Calculated results with some random noise added

F_O + V_O complex with charge +1 in HfO2 (polar orthorhombic) was studied in approximate r2SCAN (remark: At the highest saddle the closed shell isn't the lowest electronic state; If the spin changes on the way, to 2 unpaired electrons, the barrier in r2SCAN could be as low as 2.42 eV; If the spin changes on the way, to 2 unpaired electrons, the barrier in HSE06 could be as low as 2.57 eV; In r2SCAN, in the smaller cell, this record's own spin lies at only 1.73 eV at the highest saddle of the path with 2 unpaired electrons), where its migration barrier (along [0 0 1]) equals 2.38 eV.